# Surrogate-model predictions

ML-HSE06 gives niobium replacing silicon in ZnCu2SiTe4 (I-42m, No. 121) (remark: further charges may be stable) a transition level above valence band (+1/0) of 0.10 eV.

ML-r²SCAN with HSE06 band edges gives interstitial H in Lu2WO6 (P2/c) (remark: further charges may be stable) a transition level above valence band (+1/0) of 3.75 eV.

ML-r²SCAN+rVV10 with HSE06 band edges gives zirconium replacing scandium in Sc2CF2 (P-3m1, No. 164) (remark: further charges may be stable) a transition level above valence band (+1/0) of 1.80 eV.

ML-HSE06 predicts that sulfur on the strontium site in SrMgS2 (P-4m2, No. 115) (remark: further charges may be stable) has a transition level above valence band (+1/0) of 0.89 eV.

ML-r²SCAN+rVV10 with HSE06 band edges gives magnesium replacing copper in CuErBaS3 (Cmcm, No. 63) (remark: further charges may be stable; 4f levels left out) a transition level above valence band (+1/0) of 2.07 eV.

ML-DD-RSH-CAM gives a native oxygen interstitial in Ti2Ba3O7 (Fmm2, No. 42) (remark: further charges may be stable) a transition level above valence band (+1/0) of 1.61 eV.

ML-r²SCAN+rVV10 with HSE06 band edges predicts that strontium replacing silver in SnZnAg2Te4 (I-4, No. 82) (remark: further charges may be stable) has a transition level above valence band (+1/0) of 0.85 eV.

ML-r²SCAN with HSE06 band edges predicts that an arsenic monovacancy in FeNbAs (F-43m, No. 216) (remark: further charges may be stable) has a transition level above valence band (+1/0) of 0.85 eV.

ML-r²SCAN with HSE06 band edges predicts that indium replacing cadmium in ordered Cd0.125Zn0.875Te (F-43m, No. 216) (remark: further charges may be stable) has a transition level above valence band (+1/0) of 1.95 eV.

ML-HSE06 predicts that an oxygen monovacancy in C9H19NO7 (P1, No. 1) (remark: further charges may be stable) has a transition level above valence band (+1/0) of 1.94 eV.

ML-r²SCAN with HSE06 band edges gives scandium replacing silicon in ordered CdSi0.5Ge0.5Sb2 (I-4, No. 82) (remark: further charges may be stable) a transition level above valence band (+1/0) of 0.01 eV.

ML-HSE06 gives chlorine replacing selenium in CdAg2GeTe3Se (Cm, No. 8) (remark: further charges may be stable) a transition level above valence band (+1/0) of 0.63 eV.

ML-r²SCAN with HSE06 band edges gives the hydrogen interstitial in corundum-type Ir2O3 (remark: further charges may be stable) a transition level above valence band (+1/0) of 1.60 eV.

ML-HSE06 predicts that nitrogen replacing oxygen in Sr6YRhB6O18 (R-3, No. 148) (remark: further charges may be stable) has a transition level above valence band (+1/0) of 0.61 eV.

ML-HSE06 gives arsenic replacing silicon in Ca4SiN4 (P2_1/c, No. 14) (remark: further charges may be stable) a transition level above valence band (+1/0) of 2.35 eV.

ML-r²SCAN with HSE06 band edges predicts that nitrogen on the titanium site in Ti3N4 (Fd-3m, No. 227) (remark: further charges may be stable) has a transition level above valence band (+1/0) of 0.83 eV.